Output of a DFT surrogate for materials that may not exist.

Compound & Symmetry & Case & Theory & Remark & Result \\
\hline
CsIr4Al3Si & P4/nmm & - & ML-r²SCAN+rVV10 & - & estimated energy gap 0.00 eV \\
orthorhombic Al2 Cu1 Ga1 O5 & Pmmm & - & ML-r²SCANh & without LO-TO splitting & top zone-centre optical mode 850 cm^-1 \\
PtSi (100) [Pnma]/CdCN$_{2}$ (11$\bar{2}$0) [R$\bar{3}$m] stack & - & - & ML-r²SCAN+rVV10 & this method failed a lab check & work of separation W$_{sep}$ 1.47 J m⁻² \\
amorphous Ga$_{17}$Ge$_{40}$Te$_{43}$ & - & - & ML-r²SCAN+rVV10 & a learned potential made the glass & ΔE$_{form}$ -0.03 eV/atom \\
monoclinic Ag2 Ba1 O4 Ti1 & P2$_{1}$/c & - & ML-r2SCAN & - & conduction-band effective mass 0.76 m_e \\
tetragonal Mg1 S4 Zn3 & I$\bar{4}$2m & fluorine incorporated on the sulfur sublattice, optimal growth conditions for forming the defect & ML-r²SCAN with HSE06 band edges & further charges may be stable & formation energy (E$_{F}$ = E$_{g}$/2) 1.33 eV \\
GdTaO$_{4}$ (010) [P2/c]/BaSnO$_{3}$ (100) [Pm$\bar{3}$m] & - & - & ML-r²SCAN+rVV10 with HSE06 band edges & 4f levels left out & band offset VBM(film) − VBM(substrate) -1.00 eV \\
P63/mmc Ti2AlN(0001) on Pnma CaSnO3(001) & - & - & ML-r²SCAN+rVV10 with HSE06 band edges & this method failed a lab check & n-SBH 0.05 eV \\
In$_{0.625}$Ga$_{0.375}$As$_{0.375}$P$_{0.625}$/InP heterojunction, coherently strained to (110)-oriented GaSb & - & - & ML-HSE06 + SOC & this method failed a lab check & band offset VBM(first layer) − VBM(second layer) 0.25 eV \\
ZrPtGe (100) [Pnma]/BP (110) [F$\bar{4}$3m] stack & - & - & ML-r²SCAN+rVV10 & this method failed a lab check & work of separation W$_{sep}$ 2.98 J m⁻² \\
monoclinic Mn1 Mo2 P5 Rh3 Ru1 & P2/m & - & ML-r2SCAN & - & estimated energy gap 0.00 eV \\
amorphous SiO$_{2}$-GeO$_{2}$-Nb$_{2}$O$_{5}$-Ga$_{2}$O$_{3}$ (34.1 mol% GeO$_{2}$, 12.2 mol% Nb$_{2}$O$_{5}$ and 9.8 mol% Ga$_{2}$O$_{3}$, balance SiO$_{2}$) & - & - & ML-r²SCAN+rVV10 & a learned potential made the glass & modulus of elasticity 54 GPa \\
tetragonal Hf4 N5 W1 & P4/n & - & ML-r2SCAN & - & shear modulus of elasticity 164 GPa \\
tetragonal In2 S6 Sr3 & I4/mmm & - & ML-r2SCAN & - & ε$_{elec}$ from r2SCAN 5.41 \\
amorphous Hf64P23Ti13 oxide & - & - & ML-r²SCAN with HSE06's shift & a learned potential made the glass; this method failed a lab check & estimated band gap energy by the Tauc method 4.38 eV \\
cubic Mg1 Ni7 O8 & F$\bar{4}$3m & - & ML-r2SCAN & without LO-TO splitting & top zone-centre optical mode 582 cm^-1 \\